Estimated by a model fitted to DFT

HfO2 in Pca2_1, #29, nitrogen substitutional on oxygen neighboring a lithium substitutional on hafnium by estimated DFT-HSE06 -> pairing energy for (Li_Hf-N_O) (q = -3) formed from Li_Hf (q = -3) + N_O (q = 0) (positive means attraction) 0.16 eV
hafnon (HfSiO4), titanium substitutional on hafnium neighboring a niobium substitutional on silicon by ML-DFT-HSE06 -> pairing energy for neutral pair from neutral constituents (positive means attraction) 1.67 eV
MgO, interstitial vanadium atom neighboring an interstitial beryllium atom by ML-DFT-HSE06 -> pairing energy for (Be_i-vanadium_i) (q = -1) formed from Be_i (q = 0) + vanadium_i (q = 0) + e⁻ (positive means attraction) 1.06 eV
diamond (C), interstitial beryllium atom neighboring ruthenium on a lattice site by surrogate DFT-HSE06 -> pairing energy for (Ru_C-Be_i) (q = +1) formed from Ru_C (q = 0) + Be_i (q = +1) (positive means attraction) 1.56 eV
GaN, zirconium substitutional on gallium neighboring a carbon substitutional on nitrogen by ML-estimated DFT-HSE06 -> pairing energy for EF at midgap (positive means attraction) 0.5 eV
zinc-blende SiGe in F-43m, Ga on Si's site next to interstitial Co, an ordered alloy by estimated DFT-HSE06 -> pairing energy for (Ga_Si-Co_i) (q = 0) formed from Ga_Si (q = -1) + Co_i (q = +1) (positive means attraction) 0.41 eV
InGaZnO4 in P2/m, #10, strontium substitutional on zinc neighboring an arsenic substitutional on gallium, an ordered alloy by ML-estimated DFT-HSE06 -> pairing energy for neutral pair from neutral constituents (positive means attraction) 0.18 eV
bixbyite In2O3, yttrium substitutional on indium neighboring a germanium substitutional on indium by estimated DFT-HSE06 -> pairing energy for neutral pair from neutral constituents (positive means attraction) 0.08 eV
Si2N2O in Cmc2_1, #36, zinc substitutional on silicon neighboring an arsenic substitutional on nitrogen by ML-estimated DFT-HSE06 -> pairing energy for (As_N-Zn_Si) (q = 0) formed from As_N (q = +1) + Zn_Si (q = -1) (positive means attraction) 2.47 eV
α-Al2O3, zirconium substitutional on aluminum neighboring a phosphorus substitutional on oxygen by ML-predicted DFT-HSE06 -> pairing energy for (P_O-Zr_Al) (q = +4) formed from P_O (q = +3) + Zr_Al (q = +1) (positive means attraction) -0.69 eV
Ge, interstitial lithium atom neighboring an interstitial copper atom by ML-predicted DFT-HSE06 -> pairing energy for (Cu_i-Li_i) (q = 0) formed from Cu_i (q = +1) + Li_i (q = +1) + 2 e⁻ (positive means attraction) 0.08 eV
monoclinic Ga2O3, iron substitutional on gallium neighboring a carbon substitutional on oxygen by ML-DFT-HSE06 -> pairing energy for (C_O-Fe_Ga) (q = +5) formed from C_O (q = +4) + Fe_Ga (q = +1) (positive means attraction) 0.16 eV
ZnO, silicon substitutional on zinc neighboring a bromine substitutional on oxygen by estimated DFT-HSE06 -> pairing energy for neutral pair from neutral constituents (positive means attraction) -1.57 eV
rutile GeO2 in P4_2/mnm, #136, interstitial nickel atom neighboring a gallium substitutional on germanium by ML-predicted DFT-HSE06 -> pairing energy for EF at the VBM (positive means attraction) 0.86 eV
2H-MoS2 in P6_3/mmc, #194, molybdenum vacancy defect neighboring a boron substitutional on molybdenum by ML-estimated DFT-HSE06 -> pairing energy for EF at the CBM (positive means attraction) -0.28 eV
2H-WS2 in P6_3/mmc, #194, interstitial beryllium atom neighboring a carbon substitutional on sulfur by estimated DFT-HSE06 -> pairing energy for neutral pair from neutral constituents (positive means attraction) 3.9 eV
AlN, interstitial oxygen atom neighboring an oxygen substitutional on nitrogen by ML-DFT-HSE06 -> pairing energy for EF at midgap (positive means attraction) 1.98 eV
Si, indium on a lattice site neighboring silver on a lattice site by ML-DFT-HSE06 -> pairing energy for (Ag_Si-In_Si) (q = +1) formed from Ag_Si (q = +1) + In_Si (q = 0) (positive means attraction) 1.41 eV
InP, interstitial oxygen atom neighboring a phosphorus vacancy defect by ML-DFT-HSE06 -> pairing energy for (v_P-O_i) (q = +3) formed from v_P (q = +3) + O_i (q = 0) (positive means attraction) 0.75 eV
HfZrO4 in Pc, #7, nitrogen substitutional on oxygen neighboring a carbon substitutional on hafnium, an ordered alloy by ML-estimated DFT-HSE06 -> pairing energy for (C_Hf-N_O) (q = +5) formed from C_Hf (q = 0) + N_O (q = +5) (positive means attraction) 3.76 eV
zinc-blende ZnSe in F-43m, Ga on Zn's site next to Te on Se's site by estimated DFT-HSE06 -> pairing energy for EF at midgap (positive means attraction) 0.19 eV
ZnTe, interstitial potassium atom neighboring a selenium substitutional on tellurium by ML-estimated DFT-HSE06 -> pairing energy for (Se_Te-K_i) (q = +1) formed from Se_Te (q = 0) + K_i (q = +1) (positive means attraction) 0.09 eV
rutile TiO2, lanthanum substitutional on titanium neighboring an iodine substitutional on oxygen by ML-DFT-HSE06 -> pairing energy for (I_O-La_Ti) (q = +2) formed from I_O (q = +3) + La_Ti (q = -1) (positive means attraction) 0.4 eV
zinc-blende GaAs in F-43m, P on As's site next to interstitial Ni by surrogate DFT-HSE06 -> pairing energy for neutral pair from neutral constituents (positive means attraction) 0.15 eV